Learned estimates of DFT results for known or invented materials:

a-(SiO$_{2}$)$_{0.843}$(La$_{2}$O$_{3}$)$_{0.081}$(MgO)$_{0.076}$ by an ML model of a learned potential => density 2.88 g/cm³
a-As$_{54}$S$_{46}$ (at.%) by an ML model of a learned potential => density 3.32 g/cm³
amorphous Se94Y6 oxynitride with 36% N by an ML model of a learned potential => density 3.84 g/cm³
amorphous Si77Mg13Ti10 oxide by an ML model of a learned potential => density 2.32 g/cm³